Rough figures, taken from calculations and perturbed at random.

For 1L-PtSe₂/Pb(100), approximate r2SCAN+rVV10 gives the unrelaxed work of separation as about 0.80 J/m².
For a system consisting of a pair made of a hydrogen interstitial defect and lanthanum replacing hafnium (Hᵢ–La_Hf) in monoclinic hafnium dioxide, the approximate HSE06 hybrid DFT binding energy (positive if they attract) (between neutral defects) is 4.86 eV.
Our approximate r2SCAN+rVV10 with HSE06 band edges estimate of the electron barrier from the lower sheet into the upper for the BiTeCl/GaSe vdW heterojunction is about -2.1 eV.
Approximate r2SCAN+rVV10 unrelaxed work of separation for monolayer GeSe on Td-WTe2: 0.49 J/m².
For reference, the approximate r2SCAN meta-GGA metastable transition level above valence band (+3/+2) for C on N's site next to Zn on Al's site in wurtzite AlN (P63mc) (remark: C_N–Zn_Al(+3) has rearranged away from the named sites) is 1.2 eV.
[approximate r2SCAN meta-GGA] The binding energy (positive if they attract) (N_O(+4) + Y_Zr(-1) → N_O–Y_Zr(+3)) for a pair made of yttrium replacing zirconium and nitrogen replacing oxygen (Y_Zr–N_O) in monoclinic zirconium oxide is 0.9 eV.
